| compound | space group | theory | conduction-band density-of-states effective mass [m_0] |
|---|---|---|---|
| Ca2BiInS5 | Cmc2_1, orthorhombic | ML-r2SCAN+rVV10 | 0.65 |
| Al7BiAsP7 | P6_3/mmc, hexagonal | ML-r2SCAN meta-GGA | 0.80 |
| Ba3Sr2Y4TeO10 | P4/nmm | ML-r2SCAN+rVV10 | 0.80 |
| YbPbHg6 | P-1 | ML-r2SCAN meta-GGA | 0.73 |
| Ba2ScV2O7(PO4) | P2_1/c, monoclinic | ML-r2SCAN meta-GGA | 10.7 |
| Na3KPo2 | P-4m2, tetragonal | ML-r2SCAN+rVV10 | 0.174 |
| FeCeF6 | P-1, triclinic | ML-r2SCAN+U | 22.1 |
| Ba2MnS3 | Cmcm | ML-r2SCAN+rVV10 | 0.68 |